Estimates, from a fitted model

For each compound: ML-estimated mean atomic volume [Å³]; ML-estimated enthalpy of formation [eV/atom]; ML-estimated thermal expansion coefficient α [10⁻⁶/K]; ML-estimated thermal conductivity [W/(cm K)]
europium aluminum tantalum oxide (Eu₂AlTaO₇), 11.94, -3.4, 6.2, 0.0341
Zr12CoCu3N9, 13.81, -1.4, 8, 0.144
ClH₁₀O₂PS₂Se₂, 14.17, -0.50, 28, 0.0087
CaNiGeH4, 10.84, -0.29, 16, 0.0261
ErS₃Sb, 23.6, -1.3, 13, 0.0101
strontium silver nitride (Sr₆Ag₁₆N), 22.9, -0.22, 21, 0.341
H₄C₆I₂NF, 15.38, -0.06, 30, 0.0186
GeHLiO₄Sr₂, 13.83, -2.3, 14, 0.0169